Machine-learning estimates, not calculations

Formula  Space group  Case  Functional  Remark  Result
bixbyite diindium trioxide  Ia-3, cubic  O–Cd defect pair (O_i–Cd_In)  ML-hybrid DFT (HSE06)  shallow levels aren't counted  (1-/0) defect level below the bottom of the conduction band 0.88 eV
sapphire (aluminum(III) oxide)  -  Li–Hf defect pair (Li_Al–Hf_Al)  ML-estimated hybrid DFT (HSE06)  shallow levels aren't counted  (0/1+) defect level below the bottom of the conduction band 7.25 eV
monoclinic HfO2  P21/c  Y on Hf's site next to interstitial Li  surrogate hybrid DFT (HSE06)  shallow levels aren't counted  (2-/1-) defect level below the bottom of the conduction band 0.09 eV